Nb3O4F2 (Pm) / ML-PBEsol+U / maximum longitudinal piezoelectric voltage coefficient 23 mV m/N
Ga2BeTeSe3 (P1) / ML-r²SCAN+rVV10 and PBEsol+U / maximum longitudinal piezoelectric voltage coefficient 20 mV m/N
MgCaSrSbP (Cmc21) / ML-r²SCAN+rVV10 and r²SCAN / maximum longitudinal piezoelectric voltage coefficient 80 mV m/N
Ba2Cu2SeOF2 (P4mm) / ML-DFT-r2SCAN / maximum longitudinal piezoelectric voltage coefficient 12 mV m/N
Na4Be3P3O12Br (P-43n) / ML-DFT-r2SCAN / maximum longitudinal piezoelectric voltage coefficient 60 mV m/N
ordered Sn0.5Ge0.5Se (Pmc21) / ML-r²SCAN+rVV10 and r²SCAN / maximum longitudinal piezoelectric voltage coefficient 71 mV m/N
SrAs (P-62m) / ML-r²SCAN+rVV10 and r²SCAN / maximum longitudinal piezoelectric voltage coefficient 17 mV m/N
Pt3CeO8 (P1) / ML-DFT-r2SCAN / maximum longitudinal piezoelectric voltage coefficient 37 mV m/N